Surrogate-model predictions for materials that may not exist (not calculations)

We ran ML-HSE06 + spin-orbit coupling on a GaAs$_{0.8125}$Sb$_{0.1875}$/In$_{0.5}$Al$_{0.5}$As$_{0.75}$P$_{0.25}$ heterostructure on GaAs(001) (remark: this method failed a lab check) and found that its conduction band lineup (In$_{0.5}$Al$_{0.5}$As$_{0.75}$P$_{0.25}$ measured from GaAs$_{0.8125}$Sb$_{0.1875}$) is 0.21 eV.

When a-Si-Ti-Ga-O (cation ratio Si:Ti:Ga = 53:25:22) is calculated with ML-r2SCAN (remark: a learned potential made the glass), the dielectric constant κ (static) is 7.20.